# ML estimates for materials that may not exist (not calculations)

Crystal & Theory & Remark & E_c − E_F at the interface [eV] \\
\hline
Pmmn RuB2(110) on P-4m2 AlGaAs2(112) [zincblende (110)] & ML-r2SCAN+rVV10 with HSE06 band edges & this method failed a lab check & 0.67 \\
orthorhombic Cr3C2(001)/trigonal SrGeTeO6(11-20) & ML-r2SCAN+rVV10 with HSE06 band edges & this method failed a lab check & 1.06 \\
hexagonal Hf(10-10)/trigonal ZrS2(0001) & ML-r2SCAN+rVV10 with HSE06 band edges & this method failed a lab check & 0.20 \\
Pbcn Mo2C(101) on P-31m InSiTe3(0001) & ML-r2SCAN+rVV10 with HSE06 band edges & this method failed a lab check & 0.13 \\
body-centered cubic Na(110)/cubic AlP(100) & ML-r2SCAN+rVV10 with HSE06 band edges & this method failed a lab check & 0.49 \\
Fm-3m LaS(100) on P21/c TaON(11-1) & ML-r2SCAN+rVV10 with HSE06 band edges & this method failed a lab check & 0.26 \\
P6/mmm YbSi2(11-21) on F-43m BeS(100) & ML-r2SCAN+rVV10 with HSE06 band edges & this method failed a lab check & 1.77 \\
CaF2-type NiSi2(111)/rhombohedral RbLuO2(0001) & ML-r2SCAN+rVV10 with HSE06 band edges & this method failed a lab check & 4.37 \\
hexagonal Zn(0001)/rhombohedral LaAlO3(10-14) & ML-r2SCAN+rVV10 with HSE06 band edges & this method failed a lab check & 1.17 \\
tetragonal Ir3Si(001)/tetragonal MgAs4(100) & ML-r2SCAN+rVV10 with HSE06 band edges & this method failed a lab check & 0.92 \\
hexagonal MoP(0001)/double perovskite Ca3WO6(010) & ML-r2SCAN+rVV10 with HSE06 band edges & this method failed a lab check & 0.55 \\
cubic ScAl3(110)/cubic BeS(111)B & ML-r2SCAN+rVV10 with HSE06 band edges & this method failed a lab check & 1.41 \\